Properties predicted by machine learning for possibly hypothetical materials (not first-principles results)

Q: What does ML-r2SCAN give for tetragonal OsCo2NiGa4 in P4/mmm?
A: The density of electronic states at εF is 0.281 per eV per atom.

Task: estimate the ML-r2SCAN result for monoclinic Mn2HfN3 in C2/m.
Answer: density of electronic states at εF 0.190 per eV per atom

Task: estimate the ML-r2SCAN result for Sc8As3NSe3 in R-3m.
Answer: density of electronic states at εF 0.542 per eV per atom

Q: What does ML-r2SCAN+rVV10 give for Sn6As2Se3S in C2/m?
A: The density of electronic states at εF is 0.363 per eV per atom.

Task: estimate the ML-r2SCAN result for monoclinic Pd8BGa2 in C2/m.
Answer: density of electronic states at εF 0.353 per eV per atom

Task: estimate the ML-r2SCAN result for orthorhombic YAg4Zn2 in Cmmm.
Answer: density of electronic states at εF 0.452 per eV per atom

Q: What does ML-r2SCAN give for Sc2GeP in I41/amd?
A: The density of electronic states at εF is 0.408 per eV per atom.

Task: estimate the ML-r2SCAN result for orthorhombic Cu2LaAl in Pmmn.
Answer: density of electronic states at εF 0.572 per eV per atom

Q: What does ML-r2SCAN give for cubic Zr2WRu5Si2 in F-43m?
A: The density of electronic states at εF is 0.176 per eV per atom.

Task: estimate the ML-r2SCAN+rVV10 result for monoclinic Ba6Ag6Te2P3Se5 in C2.
Answer: density of electronic states at εF 0.113 per eV per atom

Q: What does ML-r2SCAN give for tetragonal Mg2CrGe in I4/mmm?
A: The density of electronic states at εF is 0.324 per eV per atom.

Q: What does ML-r2SCAN give for orthorhombic Sr4Zn4CuRh in Amm2?
A: The density of electronic states at εF is 0.546 per eV per atom.